{"formula": "amorphous Hf57Si22Nb18Ta3 oxide", "xc": "ML-r²SCAN with HSE06's shift", "remark": "a learned potential made the glass; this method failed a lab check", "estimated Tauc gap [eV]": 4.5}
{"formula": "PbTe", "sg": "Fm-3m", "case": "Cu on Pb's site", "xc": "ML-r²SCAN+rVV10 with HSE06 band edges", "remark": "further charges may be stable", "transition level above valence band (0/-1) [eV]": 0.1}
{"formula": "Sr2Se4Ge3Si", "sg": "#115", "xc": "ML-HSE06", "estimated band gap [eV]": 0.0}
{"formula": "Ba2LaNpS6", "sg": "#14", "xc": "ML-r²SCAN+rVV10", "estimated band gap [eV]": 0.8}